ML estimates for possibly hypothetical materials

## tetragonal Be2Al3ZnGa8Pd6 (P4/mbm, no. 127)
ML-PBEsol results
enthalpy of formation: -0.43 eV per atom